Surrogate-model predictions

We ran estimated r²SCAN+rVV10 on Nb5Ge3(110) on top of ZrSi(001) and found that its work of separation is 4.11 J/m².
We ran estimated r²SCAN+rVV10 on ZrGeTe4(010) on top of Sr3Ti2O7(001) and found that its work of separation is 0.27 J/m².
We ran estimated r²SCAN+rVV10 on Fm-3m Rh2P(111) on Cmcm VB(010) and found that its work of separation is 4.01 J/m².
When C2/m As2Te3(001) on R-3m KLaTe2(0001) is calculated with estimated r²SCAN+rVV10, the work of separation is 0.22 J/m².
We ran estimated r²SCAN+rVV10 on P63/mmc Mg(10-11) on Fm-3m Pb(111) and found that its work of separation is 1.22 J/m².
When Pmmn Cu3Al(100) on P-3m1 Ba5Ta4O15(0001) is calculated with estimated r²SCAN+rVV10 (remark: this method failed a lab check: work of separation), the work of separation is 0.46 J/m².
We ran estimated r²SCAN+rVV10 on Co2Si(001) on top of GaPO4(10-10) (remark: this method failed a lab check: work of separation) and found that its work of separation is 0.95 J/m².
When Ca2Nb2O7(110) on top of Sr3GeO(100) is calculated with estimated r²SCAN+rVV10, the work of separation is 1.27 J/m².